Machine-learning estimates, not calculations

Task: estimate the ML-estimated HSE06 result for the Cu_Al-Na_Al pair in alpha-Al2O3.
Answer: binding energy (positive if they attract) (Cu_Al(-2) + Na_Al(-2) → Cu_Al–Na_Al(-4)) -1.48 eV

Task: estimate the ML-predicted HSE06 result for a nearest-neighbor pair of the oxygen vacancy and gallium substituting for indium in bixbyite In2O3.
Answer: energy lowering upon pairing, Ga_In(0) + v_O(+2) → Ga_In–v_O(+2) 0.49 eV

Q: What does ML-predicted HSE06 give for an interstitial C atom next to the In_Hf substitutional defect in monoclinic HfO2?
A: The binding energy of the complex formed via In_Hf(-1) + C_i(+4) → In_Hf–C_i(+3) is 1.46 eV.

Q: What does ML-predicted HSE06 give for the C_O-W_Be complex in wurtzite BeO?
A: The binding energy when E_F lies at the valence band's top is -4.34 eV.

Q: What does ML-estimated HSE06 give for substitutional Te on the As site in the first coordination shell of an extra F atom between lattice sites in cubic GaAs?
A: The equilibrium binding energy at the valence band's top is 0.01 eV.

Task: estimate the ML-predicted HSE06 result for B on Si's site next to interstitial F in 3C-SiC.
Answer: fixed-charge binding energy for B_Si(-1) + F_i(-1) → B_Si–F_i(-2) -0.52 eV

Q: What does ML-estimated HSE06 give for Mg substituting for B paired with Sc substituting for B in bulk hexagonal BN?
A: The pair binding energy at total charge -1 is 0.4 eV.

Task: estimate the ML-HSE06 result for a complex of interstitial F and an extra, interstitial N atom in silicon.
Answer: binding energy (attraction positive) for F_i(+1) + N_i(-1) → F_i–N_i(0) 2.15 eV